Predictions of a model fitted to DFT for materials that may not exist (not first-principles results):

formula & space group & functional & imaginary dielectric function ε$_{2}$ (interband only) at 1 eV \\
\hline
Sr10Zn8Ga12Cu25 & P42/mnm & ML-r²SCAN & 40.7 \\
orthorhombic AlNi$_{2}$Co & Amm2 & ML-r²SCAN & 41.2 \\